# Values estimated by a neural network (not first-principles results)

ML-r2SCAN+rVV10 run on glassy La-Si-Al-B-O-N (cation ratio La:Si:Al:B = 40:35:13:12, N/(N+O) = 0.15) (remark: a learned potential made the glass) finished: formation energy per atom = -3.03 eV atom⁻¹
ML-HSE06 hybrid DFT run on HfS3Sn (Cmc2_1) finished: estimated Eg = 1.49 eV
ML-r2SCAN meta-GGA run on Ga3LiP2Se2 (P-4m2) finished: hole mass = 0.67 m₀
ML-r2SCAN+rVV10 run on bilayer Sr2Y2Se5 (remark: this method failed a lab check) finished: separation work = 0.296 J/m2
ML-HSE06 hybrid DFT run on AlLi2O7ScW (Cmcm) finished: estimated Eg = 3.98 eV
an ML model of a dielectric-dependent hybrid + spin-orbit coupling run on SrTiO3/NaTaO3 heterostructure, coherently strained to (001)-oriented SrTiO3 (remark: this method failed a lab check) finished: barrier height for holes going from the first layer to the second layer = 0.62 eV
ML-r2SCAN+rVV10 run on glassy TeAlTiOx (Te:Al:Ti = 72:19:9) (remark: a learned potential made the glass) finished: formation energy per atom = -1.62 eV atom⁻¹
ML-HSE06 hybrid DFT run on AsB (F-43m), oxygen dopant on an arsenic site (remark: further charges may be stable) finished: transition level ε(0/−) measured from the VBM = 1.39 eV
ML-r2SCAN meta-GGA run on (010) Se surface (C222_1) finished: surface energy per unit area = 0.06 J/m2
ML-r2SCAN meta-GGA run on Be2La2O7Pt (P-42_1m) finished: hole mass = 5.2 m₀
ML-r2SCAN meta-GGA run on ordered Ba0.4Sr0.6O (Cmcm) finished: average lattice thermal conductivity κL at 300 K without isotope scattering (Boltzmann transport equation, r2SCAN) = 2.97 W/m-K
ML-r2SCAN meta-GGA run on HfSc7Bi3TeAs4 (C2/m) finished: E_f = -1.22 eV atom⁻¹
ML-r2SCAN+rVV10 run on BaAgPuSe3 (Cmcm) finished: hole mass = 1.14 m₀
ML-r2SCAN and r2SCAN+rVV10 run on ordered Y2Si1.5Ge1.5N4O3 (P-42_1m) finished: static dielectric constant ε0 = 14.6
ML-r2SCAN with HSE06 band edges run on 6H-SiC(0001)/ScCo interface (remark: this method failed a lab check) finished: Schottky barrier height for electrons = 1.00 eV
ML-r2SCAN with hybrid band edges run on InAlAs2 channel with an a-Nd2O3 dielectric (remark: a learned potential made the glass; this method failed a lab check; 4f levels left out) finished: CBO (insulator relative to the semiconductor) = 1.54 eV
ML-r2SCAN+D3 run on amorphous Ge13S60Sb27 (remark: a learned potential made the glass) finished: formation energy per atom = -0.23 eV atom⁻¹
ML-HSE06 hybrid DFT run on chalcopyrite BeGeP2, vacant beryllium site (remark: further charges may be stable) finished: transition level ε(+/0) measured from the VBM = 0.54 eV
ML-HSE06 + spin-orbit coupling run on AlP0.5625Sb0.4375/GaAs0.4375P0.5625 heterostructure, coherently strained to (001)-oriented InAs (remark: this method failed a lab check) finished: barrier height for holes going from the first layer to the second layer = -0.23 eV
ML-r2SCAN meta-GGA run on AuGa3Sc3 (Imm2) finished: E_f = -0.70 eV atom⁻¹
ML-r2SCAN meta-GGA run on O6SnTaY (P4_2nm) finished: electron band mass = 0.99 m₀
ML-r2SCAN+rVV10 run on Ga4HgMnS8 (P-4) finished: E_f = -0.78 eV atom⁻¹
ML-r2SCAN meta-GGA run on amorphous SiO2/HfO2 with an oxide layer of 75% Mg and 25% Be (remark: a learned potential made the glass; this method failed a lab check; the HfO2 is largely crystalline) finished: Vth shift = -0.259 V
ML-r2SCAN with HSE06 band edges run on RbTmO2 (R-3m), Ti on Tm's site (remark: further charges may be stable; 4f levels left out) finished: transition level ε(+/0) measured from the VBM = 3.65 eV